TbBrO (RT): ML-estimated thermal conductivity λ = 3.14 W/(m K)

PrZn₃Fe₄O₁₂ has an ML-estimated forbidden gap of 0.88 electronvolts.

What's the ML-estimated thermal conductivity of Na0.97Cs0.03F? It's 3.72 W/(m K).

The material of interest, SrN1.9As0.1O6, has an ML-estimated enthalpy of formation of -1.16 eV/atom.

Worth remembering: CdSi₀.₉₅Sn₀.₀₅As₂ has an ML-estimated band-gap energy of 1.46 eV.

Room-temperature ML-estimated Debye temperature of GeTeAu: 163 K

The ML-estimated elastic stiffness c_44 characteristic of SiW₃ is 116 GPa.

NiTe₃ (Cmcm, No. 63) datasheet
ML-estimated isotropic shear modulus (typ.): 28 GPa

Exercise 4. Use the fact that the ML-estimated thermal conductivity of Zn(NbH6)2 is 13.7 W/(m K).

The room-temperature ML-estimated melting point of Sr2Ge5N8 (Cc) comes to 1679 kelvins.

The ML-estimated dielectric constant of PbBr is close to 17.3.

The accepted ML-estimated band gap of Na₅P(O₂I)₂ is 4.56 eV.